ML estimates for known or invented materials.

1. tetragonal HfPt₁₂Sn₃ (P4/mmm, tetragonal): ML-r2SCAN formation energy from the elements -0.58 eV/atom
2. MgSiO3 (P21/c), (100) surface: an ML model of the study of adsorption in HSE06+D4 (starting from r2SCAN's structures) fluorine adsorption energy E_ads at the HSE06-D4 level 1.63 eV
3. trigonal Zn₂IrTe₆ (P3̄m1, trigonal): ML-r2SCAN+rVV10 predicted band gap E_g 0.00 eV
4. tetragonal indium (I4/mmm, tetragonal), dilute Ag dopant: ML-r2SCAN enthalpy of solution from the pure element 0.30 eV